crystal & space group & theory & bulk modulus [GPa] \\
\hline
AcCu₂Ge₂ & I4/mmm, #139 & ML-r2SCAN & 94 \\
RbNb₂OSc₂ & P4/mmm, #123 & ML-r2SCAN & 54 \\
C5H6LiN3O3 & P21/c & ML-r²SCAN+rVV10 & 21 \\
IrZn₆ & P4/mnc, #128 & ML-r2SCAN & 121 \\
BaMgSnS₄ & P2₁/m, #11 & ML-r2SCAN & 35 \\
Sr₂Ge₅N₈ & Cc, #9 & ML-r2SCAN & 128 \\
Pd₃NiC₄ & C2/m, #12 & ML-r2SCAN & 186 \\
Sr2TmTaO6 & Imm2 & ML-r2SCAN & 151 \\